Approximate values: calculated results with some random noise added.

For the valence band step from Al<sub>0.6875</sub>Ga<sub>0.3125</sub>As to In<sub>0.5</sub>Al<sub>0.5</sub>P of In0.5Al0.5P/Al0.6875Ga0.3125As on GaAs(001), approximate HSE06 + SOC yields about -0.21 eV.
Question: For the InGaAs (In fraction 0.5)/AlAsSb (Sb fraction 0.375) interface (substrate: InP(001)), what is the valence band step from AlAs<sub>0.625</sub>Sb<sub>0.375</sub> to In<sub>0.5</sub>Ga<sub>0.5</sub>As in approximate HSE06 + SOC? Answer: about 0.22 eV.
The valence band step from In<sub>0.25</sub>Al<sub>0.75</sub>P<sub>0.1875</sub>Sb<sub>0.8125</sub> to Al<sub>0.0625</sub>Ga<sub>0.9375</sub>Sb that approximate HSE06 + SOC assigns to the AlGaSb (Al fraction 0.0625)/In<sub>0.25</sub>Al<sub>0.75</sub>P<sub>0.1875</sub>Sb<sub>0.8125</sub> interface (substrate: GaSb(110)) is about 0.67 eV.
Estimated valence band step from GaP<sub>0.0625</sub>Sb<sub>0.9375</sub> to AlAs<sub>0.125</sub>Sb<sub>0.875</sub> for the AlAsSb (Sb fraction 0.875)/GaPSb (Sb fraction 0.9375) interface (substrate: GaSb(001)) (approximate HSE06 + SOC): about -0.46 eV.
Q: What is the approximate HSE06 + SOC valence band step from GaAs<sub>0.6875</sub>P<sub>0.3125</sub> to Al<sub>0.875</sub>Ga<sub>0.125</sub>As<sub>0.5625</sub>P<sub>0.4375</sub> for the Al<sub>0.875</sub>Ga<sub>0.125</sub>As<sub>0.5625</sub>P<sub>0.4375</sub>/GaAsP (P fraction 0.3125) interface (substrate: GaAs<sub>0.6875</sub>P<sub>0.3125</sub>(001))? A: about -0.58 eV.
For the valence band step from InAs<sub>0.5</sub>P<sub>0.5</sub> to In<sub>0.3125</sub>Ga<sub>0.6875</sub>As for the InGaAs (In fraction 0.3125)/InAsP (P fraction 0.5) interface (substrate: InP(110)), the approximate HSE06 + SOC value is about 0.24 eV.
Result for the ZnMgSe (Zn fraction 0.1875)/Hg<sub>0.6875</sub>Zn<sub>0.125</sub>Cd<sub>0.1875</sub>S interface (substrate: InP(001)), approximate HSE06 + SOC level, valence band step from Hg<sub>0.6875</sub>Zn<sub>0.125</sub>Cd<sub>0.1875</sub>S to Zn<sub>0.1875</sub>Mg<sub>0.8125</sub>Se: -0.65 eV.
Approximate HSE06 + SOC valence band step from Si to Si<sub>0.09375</sub>Ge<sub>0.90625</sub> for the SiGe (Ge fraction 0.90625)/Si interface (substrate: Si<sub>0.25</sub>Ge<sub>0.75</sub>(110)): 0.65 eV.
Modelling the Sr<sub>0.5</sub>Pb<sub>0.5</sub>GeO<sub>3</sub>/LaGaO<sub>3</sub> interface (substrate: LaGaO<sub>3</sub>(001)) with approximate dielectric-dependent hybrid + SOC, one finds that the valence band step from LaGaO<sub>3</sub> to Sr<sub>0.5</sub>Pb<sub>0.5</sub>GeO<sub>3</sub> is 0.83 eV.
Note that the approximate HSE06 + SOC valence band step from Zn<sub>0.0625</sub>Mg<sub>0.9375</sub>Te to CdSe<sub>0.4375</sub>Te<sub>0.5625</sub> for the CdSeTe (Te fraction 0.5625)/ZnMgTe (Zn fraction 0.0625) interface (substrate: MgTe(001)) is about 0.2 eV.
In the case of the AlGaAs (Al fraction 0.75)/InAlP (In fraction 0.3125) interface (substrate: GaAs(001)), the valence band step from In<sub>0.3125</sub>Al<sub>0.6875</sub>P to Al<sub>0.75</sub>Ga<sub>0.25</sub>As from approximate HSE06 + SOC is about 0.4 eV.
In approximate HSE06 + SOC, the valence band step from In<sub>0.1875</sub>Al<sub>0.8125</sub>As to In<sub>0.4375</sub>Ga<sub>0.5625</sub>As associated with the InGaAs (In fraction 0.4375)/InAlAs (In fraction 0.1875) interface (substrate: InP(001)) is about 0.45 eV.
With approximate dielectric-dependent hybrid + SOC, the valence band step from β-Al<sub>0.75</sub>Ga<sub>1.25</sub>O<sub>3</sub> to β-Al<sub>1.5</sub>In<sub>0.25</sub>Ga<sub>0.25</sub>O<sub>3</sub> for β-Al1.5In0.25Ga0.25O3/β-Al0.75Ga1.25O3 on β-Ga2O3(001) (remark: this method failed a lab check: barrier for holes) is about -0.33 eV.
Entry for the Ge/In<sub>0.4375</sub>Al<sub>0.0625</sub>Ga<sub>0.5</sub>P interface (substrate: GaAs(110)): approximate HSE06 + SOC valence band step from In<sub>0.4375</sub>Al<sub>0.0625</sub>Ga<sub>0.5</sub>P to Ge = about 1.00 eV.
For reference, the approximate HSE06 + SOC valence band step from Cd<sub>0.625</sub>Mg<sub>0.375</sub>Se<sub>0.125</sub>Te<sub>0.875</sub> to In<sub>0.875</sub>Al<sub>0.125</sub>Sb for the InAlSb (In fraction 0.875)/Cd<sub>0.625</sub>Mg<sub>0.375</sub>Se<sub>0.125</sub>Te<sub>0.875</sub> interface (substrate: InSb(110)) is about 1.1 eV.
The valence band step from In<sub>0.1875</sub>Al<sub>0.3125</sub>Ga<sub>0.5</sub>P to In<sub>0.125</sub>Al<sub>0.4375</sub>Ga<sub>0.4375</sub>As for the In<sub>0.125</sub>Al<sub>0.4375</sub>Ga<sub>0.4375</sub>As/In<sub>0.1875</sub>Al<sub>0.3125</sub>Ga<sub>0.5</sub>P interface (substrate: GaAs(001)), according to approximate HSE06 + SOC, is 0.19 eV.
The approximate HSE06 + SOC valence band step from AlSb to In<sub>0.125</sub>Al<sub>0.875</sub>As<sub>0.125</sub>Sb<sub>0.875</sub> for the In<sub>0.125</sub>Al<sub>0.875</sub>As<sub>0.125</sub>Sb<sub>0.875</sub>/AlSb interface (substrate: InAs(001)) is about 0.2 eV.
